Estimated by a model fitted to DFT

ML-r2SCAN+rVV10 gives TeO2(100) with a Ta(100) overlayer (remark: this method failed a lab check: work of separation) a work of separation of 4.63 J/m².